KNaFeTi4O10 (P-1) was studied in ML-r²SCAN+U (remark: without LO-TO splitting), where its highest phonon wavenumber at q = 0 (without LO–TO splitting) equals 786 cm⁻¹.
Within ML-r²SCAN, amorphous Ge50P10S29Te11 (remark: a learned potential made the glass) is found to have a low-frequency dielectric constant of 23.
Within ML-r²SCAN+rVV10 with HSE06 band edges, P-3m1 MgI2(0001) on R-3c Ga2O3(10-11) is found to have a band offset VBM(MgI2) − VBM(Ga2O3) of 2.1 eV.
C replacing N in trigonal Hf2N2S (P-3m1) was studied in ML-r²SCAN with HSE06 band edges (remark: further charges may be stable), where its transition level ε(0/-1) measured from the VBM equals 0.4 eV.
Within ML-r²SCANh, aluminate sodalite Al6Sr4O12S is found to have an estimated bandgap energy of 4.6 eV.
the tetragonal SnNa3(211) surface (I4/mmm) was studied in ML-r²SCAN, where its electron work function equals 2.6 eV.
Within ML-HSE06 on a learned potential's paths, In migration by the interstitial mechanism in In4SiO8 (C2/m) (charge: 2, path: the easiest) is found to have a migration barrier of 0.9 eV.
monoclinic MnMg4S5 (C2/m) was studied in ML-r²SCAN and HSE06, where its ε(0) equals 16.
Zr2N2Te (Pnma) (carriers: holes) was studied in ML-HSE06 with spin-orbit coupling where it matters, averaged at 300 K, where its avg. m_h* at the HSE06 level equals 0.4 m_e.
amorphous LuAsSbSe (atomic ratio Lu:As:Sb:Se = 13:16:7:64) was studied in ML-r²SCAN (remark: a learned potential made the glass), where its low-frequency dielectric constant equals 15.
amorphous GeS (atomic ratio Ge:S = 48:52) was studied in ML-r²SCAN+D3 (remark: a learned potential made the glass), where its formation energy per atom (ΔE_f) equals -0.2 eV per atom.
Within ML-r²SCAN, the cubic Ta4Ca3TlO12(111) surface (Im-3) is found to have a surface energy γ of 1.2 J/m^2.
Within ML-r²SCAN+U, tetragonal ReO2 (P4_2/m) (remark: without LO-TO splitting) is found to have a highest phonon wavenumber at q = 0 (without LO–TO splitting) of 840 cm⁻¹.
Within ML-r²SCAN+rVV10, F-43m ZnTe(110) on Cmcm CsCuO(010) (remark: this method failed a lab check) is found to have a work per unit area to separate the interface into two free surfaces of 0.2 J/m^2.
Within ML-r²SCAN, amorphous Si–B–Sr–O (24.5 at.% Si, 6.8 at.% B, 4.7 at.% Sr and 64 at.% O) (remark: a learned potential made the glass) is found to have a low-frequency dielectric constant of 5.1.
Within ML-r²SCAN with HSE06 band edges, TiNi2Ga on ZnO(0001) (remark: this method failed a lab check) is found to have an electron injection barrier of -0.8 eV.